Properties predicted by machine learning for real and hypothetical materials (not first-principles results):

When C16H17ClO4 (space group P-1, No. 2) is calculated with ML-HSE06, the E_f is -0.24 eV/atom.
We ran ML-r2SCAN+U on the (310) surface of NiTa2O6 (space group P42/mnm) (from the bulk band edges) and found that its ionisation energy is 7.85 eV.
We ran ML-r2SCAN on Ga8P3Si2Y8 (space group Pmm2, No. 25) and found that its bulk modulus K is 85 GPa.
We ran ML-RPBE on an Ag2CdGeSe2Te2(001) slab (space group C2, No. 5) and found that its H adsorption energy (RPBE) is 0.91 eV.
When the AgMg(110)–orthorhombic perovskite-type LaScO3(010) interface is calculated with ML-r2SCAN+rVV10 (remark: this method failed a lab check), the ideal work of separation (W_sep) is 1.56 J m⁻².
When a molybdenum(VI) oxide(11-20) slab (space group R-3c, No. 167) (from the bulk band edges) is calculated with ML-HSE06, the ionisation energy is 9.16 eV.
When barium uranate (space group R-3m, No. 166) (at a temperature of 300 K) is calculated with ML-r2SCAN, the kL (no isotope scattering) is 6.3 W m⁻¹ K⁻¹.
We ran ML-r2SCAN+rVV10 on amorphous C34La32Zn19Al15 oxide (remark: a learned potential made the glass) and found that its material density is 4.96 g/cm3.
When a Mo2C(010) contact on SrIn2P2(0001) is calculated with ML-r2SCAN+rVV10 with HSE06 band edges (remark: this method failed a lab check), the Schottky barrier height for electrons is 0.83 eV.
We ran ML-r2SCAN on an Ag3Ca3Ge4Ti7(40-1) slab (space group C2/c, No. 15) and found that its surface energy per unit area is 1.27 J m⁻².
When MnO5ScTi (space group Pbca, No. 61) is calculated with ML-r2SCAN+U (remark: without LO-TO splitting), the top zone-centre optical mode is 806 cm^-1.
We ran ML-r2SCAN+rVV10 with HSE06 band edges on monolayer PtSe2 in contact with HfSiS (remark: this method failed a lab check) and found that its Schottky barrier height for electrons is 0.76 eV.
When substitutional B on the As site (B_{As}) in Al8As7Sb (space group F-43m, No. 216) is calculated with ML-HSE06 (remark: further charges may be stable), the (0/-) CTL above the VBM is 0.20 eV.
We ran ML-r2SCAN on In5MgPd6 (space group Cmmm, No. 65) and found that its ħω_p is 7.09 eV.
We ran ML-r2SCAN with HSE06's shift on amorphous GeO2-ZrO2-TiO2-Ga2O3 (22.7 mol% ZrO2, 7.2 mol% TiO2 and 3.1 mol% Ga2O3, balance GeO2) (remark: a learned potential made the glass; this method failed a lab check) and found that its estimated E_Tauc is 4.84 eV.
When Dy3NS3 (space group Pnma) is calculated with ML-DD-r2SCANH (remark: 4f levels left out), the estimated band gap is 2.65 eV.
When amorphous Sb18Ge7S75 is calculated with an ML model of a learned potential, the mass density ρm is 3.08 g/cm3.
When Cs3RbTh2Te6 (space group C2/m) is calculated with ML-r2SCAN+rVV10 (remark: without LO-TO splitting), the top zone-centre optical mode is 143 cm^-1.
When Bi4Ge3O12(110)/SrCaSi(100), coincidence cell 2 is calculated with ML-r2SCAN+rVV10 (remark: this method failed a lab check), the separation work is 2.24 J m⁻².
We ran ML-r2SCAN on a solid solution of palladium in titanium at a temperature of 650 K and found that its GB segregation free energy is -0.32 eV.
We ran ML-r2SCAN+rVV10 on Ag(111) on CeO2(110) (fluorite structure) (remark: this method failed a lab check) and found that its ideal work of separation (W_sep) is 0.86 J m⁻².
When a strontium orthosilicate(011) slab (space group P2_1, No. 4) is calculated with ML-r2SCAN+rVV10, the surface energy per unit area is 1.08 J m⁻².
We ran ML-r2SCAN on a neutral vacancy on the O sublattice (V_{O}) in Al6O12W (space group R-3, No. 148) (at the O-rich extreme) and found that its formation energy E_f is 6.10 eV.
When Au2BiP2 (space group Cmcm, No. 63) is calculated with ML-PBEsol with spin–orbit coupling, the bulk resistivity at room temperature is 27.9 μΩ·cm.